Calculated results with some random noise added

approximate HSE06 predicts that a vacancy of O next to interstitial H in Hf0.5Zr0.5O2 in hafnia's polar orthorhombic form, with Hf and Zr in alternate (001) planes (remark: the atom fills the vacancy) has a defect-pair binding energy for v_O(0) + H_i(+1) → v_O–H_i(+1) of 2.43 eV. approximate HSE06 predicts that a complex of a C_i interstitial and interstitial H in 4H-SiC has a binding energy of the pair in charge state 0 of 3.15 eV. approximate HSE06 gives Y substituting for Al paired with Hf occupying one Al site at nearest-neighbour distance in α-Al2O3 a binding energy evaluated at mid-gap of 0.45 eV. approximate HSE06 gives Cl atom at an interstitial site [+1] in bulk 2H-WS2 a migration enthalpy (within the (0 0 1) plane) of 0.2 eV. approximate HSE06 gives the Li_Ga-Li_Ga pair in monoclinic Ga2O3 a charge transition level (0/-1) below the conduction band minimum of 1.58 eV. approximate HSE06 gives the V_Zn defect immediately neighbouring the Zn monovacancy in wurtzite ZnO (remark: v_Zn–v_Zn(-4) may not be converged) a thermodynamic charge transition level (-3/-4) from the valence band of 2.61 eV. approximate HSE06 gives a nearest-neighbor pair of a N_O substitution and substitutional aluminum on the silicon sublattice in α-quartz SiO2 (P3221) a +1/0 level below the conduction band minimum of 5.74 eV. approximate HSE06 predicts that the Se_Si-Zn_Si pair in silicon (remark: at or just beyond a band edge in HSE06) has a transition level above valence band (0/-1) of 0.86 eV. approximate r2SCAN gives interstitial Mo [+2] in HfO2 (P21/c) (monoclinic, unpaired electrons: 2) a migration barrier (along [1 0 1]) of 3.11 eV. approximate HSE06 predicts that a B_Be substitution paired with boron substituting for beryllium in wurtzite BeO has a transition level above valence band (-1/-2) of 7.41 eV. approximate HSE06 gives the nearest-neighbour pair of the Al monovacancy and C on the N sublattice in wurtzite AlN (remark: C_N–v_Al(-4) may not be converged; C_N–v_Al can rearrange into a lower defect; v_Al can rearrange into a lower defect) a binding energy (attraction positive) for C_N(-1) + v_Al(-3) → C_N–v_Al(-4) of -1.89 eV. approximate HSE06 predicts that Au in interstitial configuration in the -1 charge state in diamond has an energy barrier for diffusion (excluding formation) (in all three dimensions) of 8 eV. approximate HSE06 predicts that the Si_In-V_Ga pair in CuAu-I ordered InGaAs2 (P-4m2) (an ordered alloy) (remark: Si_In–v_Ga can rearrange into a lower defect) has a CBM-referenced depth of ε(-1/-2) of 0.06 eV. approximate HSE06 predicts that a complex of a vacant Hf site and the O vacancy in hafnon (HfSiO4) (remark: the host may rearrange around v_Hf–v_O(+2)) has a +2/0 thermodynamic level below the CBM of 5.6 eV. approximate HSE06 gives N at an O site paired with Zr replacing a Sc atom in cubic Sc2O3 (Ia-3) a stabilization energy of the pair in N_O(-1) + Zr_Sc(-1) → N_O–Zr_Sc(-2) of 0.04 eV. approximate r2SCAN predicts that Si_i in charge state +4 in bixbyite In2O3 has a rate-limiting migration barrier (in all three dimensions) of 2.41 eV. approximate HSE06 predicts that a Ga atom occupying a Sn site beside Ga substituting for Sn in litharge-type SnO has an association energy for Ga_Sn(+1) + Ga_Sn(+1) → Ga_Sn–Ga_Sn(+2) of 0.79 eV. approximate HSE06 predicts that F on O's site next to Ge on La's site in hexagonal La2O3 (P-3m1) has a binding energy associated with F_O(+1) + Ge_La(+1) → F_O–Ge_La(+2) of 0.22 eV. approximate HSE06 gives As on Te's site next to P on Te's site in zinc-blende CdTe (F-43m) (remark: the host may rearrange around As_Te(+1); the host may rearrange around P_Te(+1)) an energy lowering upon pairing, As_Te(+1) + P_Te(+1) → As_Te–P_Te(+2) of 1.02 eV. approximate HSE06 predicts that Si on Ga's site next to a vacancy of N in wurtzite GaN (remark: Si_Ga–v_N(+4) may not be converged) has a binding energy of the +4 complex of -1.59 eV. approximate HSE06 predicts that an Al atom occupying a Zn site next to a H_i interstitial in crystalline InGaZnO4, with Ga and Zn ordered in rows has a pair binding energy at total charge +2 of -0.34 eV. approximate HSE06 predicts that Ca on Zr's site next to a vacancy of O in monoclinic ZrO2 (P21/c) has a thermodynamic charge transition level (-1/-2) from the valence band of 4.65 eV. approximate HSE06 predicts that N on O's site in zircon, ZrSiO4 (remark: the host may rearrange around N_O(+4)) has an energy of the +4/+2 transition above the valence band top of 1.06 eV. approximate HSE06 predicts that Al on Ge's site next to N on O's site in rutile GeO2 (P42/mnm) has a binding energy with pair and constituents neutral of 0.35 eV.